# Output of a DFT surrogate (not simulated directly)

We ran ML-r2SCAN meta-GGA on W₄₃N₂₅H₃₂ glass (at.%, 2.117 g/cc) (remark: a learned potential made the glass) and found that its εs is 14.4.
We ran ML-r2SCAN+rVV10 on a learned potential's paths on vacancy-mediated Mg self-diffusion in ordered MgTe₀.₅Se₀.₅ in P4̄m2 (ion charge: 2, path: the easiest) and found that its migration barrier Em is 0.65 eV.
When P₀.₅₄Si₀.₄₃Li₀.₀₃O₀.₈₉N₀.₈₉ glass is calculated with ML-r2SCAN with HSE06's shift (remark: a learned potential made the glass; this method failed a lab check), the predicted optical band gap Eg from the Tauc plot is 5.22 eV.
We ran ML-r2SCAN+U on Cu₃Mg₃Sc₅CrO₁₅ in P31m and found that its incompressibility is 156 GPa.
When the KNbO₃/SrGeO₃ heterojunction grown on SrTiO₃(001) is calculated with an ML model of a dielectric-dependent hybrid+SOC (remark: this method failed a lab check), the VBO (KNbO₃ − SrGeO₃) is -0.22 eV.
When KMg₃AlTi₃O₁₀(OH)₂ in P1 is calculated with ML-r2SCAN meta-GGA (remark: without LO-TO splitting), the highest phonon wavenumber at q = 0 (without LO–TO splitting) is 3775 cm-1.
When ordered RaNa₀.₅Li₀.₅AsS₂O₂ in P1 is calculated with ML-r2SCAN meta-GGA (remark: without LO-TO splitting), the highest phonon wavenumber at q = 0 (without LO–TO splitting) is 864 cm-1.
We ran ML-r2SCAN+rVV10 on AgK₂PrP₂O₆ in P3̄ and found that its incompressibility is 55 GPa.